Rough figures, taken from calculations and perturbed at random

approximate HSE06 gives N replacing an O atom in θ-Al2O3 a transition level below conduction band (0/-1) of 3.73 eV.
approximate HSE06 predicts that the 1NN complex of Hf occupying one Zr site with a single O interstitial in monoclinic ZrO2 (P21/c) has a binding energy (positive if they attract) (Hf_Zr(0) + O_i(+2) → Hf_Zr–O_i(+2)) of -0.03 eV.
approximate HSE06 predicts that carbon substituting for nitrogen next to a H_i interstitial in β-Si3N4 has a neutral complex dissociation energy of 4.16 eV.
approximate HSE06 gives Be substituting for Ga next to a Ga vacancy in monoclinic Ga2O3 (remark: Be_Ga–v_Ga(0) can rearrange into a lower defect; Be_Ga–v_Ga can rearrange into a lower defect; v_Ga(+1) can rearrange into a lower defect; the host may rearrange around v_Ga(+1); v_Ga can rearrange into a lower defect) a fixed-charge binding energy (q = 0) of 0.31 eV.
approximate HSE06 predicts that the S_P-V_P complex in zinc-blende GaP (remark: S_P–v_P(-2) can rearrange into a lower defect; S_P–v_P can rearrange into a lower defect; v_P(-3) can rearrange into a lower defect; v_P can rearrange into a lower defect; a lower state of v_P(-3) may be missing) has a binding energy at E_F = the conduction band's bottom of 0.98 eV.
approximate HSE06 gives a complex of a Si_Hf substitution and a vacant Zr site in Hf0.5Zr0.5O2 in hafnia's polar orthorhombic form, with Hf and Zr in alternate (001) planes (remark: Si_Hf–v_Zr(0) can rearrange into a lower defect; the host may rearrange around Si_Hf–v_Zr(0); the host may rearrange around Si_Hf–v_Zr(-1); Si_Hf–v_Zr can rearrange into a lower defect) a thermodynamic charge transition level (0/-1) from the valence band of 1.69 eV.
approximate HSE06 gives Ta on Hf's site next to interstitial H in HfO2 (Pca21) a depth of the 0/-1 level below the CBM of 0.66 eV.
approximate HSE06 predicts that a complex of a phosphorus atom occupying a silicon site and a vacant oxygen site in ZrSiO4 (I41/amd) has a +1/0 charge-state transition energy above the VBM of 4.87 eV.
approximate r2SCAN gives vacancy-mediated B_Sc (V_Sc partner) carrying total charge -3 in bixbyite Sc2O3 a migration enthalpy (in all three dimensions) of 2.55 eV.
approximate HSE06 gives O substituting for C beside B at a Si site in 4H-SiC (remark: B_Si–O_C(-1) may not be converged; at or just beyond a band edge in HSE06) a ε(0/-1) measured down from the conduction band edge of -0.28 eV.
approximate HSE06 gives N on Si's site next to interstitial O in diamond cubic Si (Fd-3m) a E_B (neutral) of 1.66 eV.
approximate HSE06 gives a nearest-neighbor pair of a V_N vacancy and an Al atom occupying a Ga site in wurtzite GaN an association energy for Al_Ga(0) + v_N(+3) → Al_Ga–v_N(+3) of -0.06 eV.
approximate HSE06 predicts that Cl on S's site next to a vacancy of W in bulk 2H-WS2 (remark: Cl_S–v_W(-3) may not be converged; at or just beyond a band edge in HSE06) has a transition level below conduction band (-2/-3) of -0.2 eV.
approximate HSE06 predicts that one Be atom in place of a host C atom directly beside substitutional Be on the C site in diamond has a 0/-1 ionization level above the VBM of 1.56 eV.
approximate HSE06 gives aluminum at a zinc site in zinc-blende ZnTe (remark: at or just beyond a band edge in HSE06) a +1/-1 thermodynamic level below the CBM of -0.14 eV.
approximate HSE06 predicts that the O_N-S_N complex in BN (F-43m) has a binding energy with the Fermi level at the valence band's top of -0.86 eV.